Rough figures, taken from calculations and perturbed at random

Compound  Symmetry  System  Functional  Result
monoclinic HfO2  P21/c  Si_Hf-Cu_i complex  approximate HSE06  transition level for +1/0 relative to the VBM 4.58 eV
β-SiC  -  C vacancy beside B on the C site  approximate HSE06  binding energy of the complex formed via B_C(-1) + v_C(0) → B_C–v_C(-1) 0.15 eV